Learned estimates of DFT results (not simulated directly)

1. tetragonal NbP (103) on a fcc Cu (100) substrate, lattice match 2: ML-r2SCAN+rVV10 (remark: this method failed a lab check) W_sep 2.70 J m-2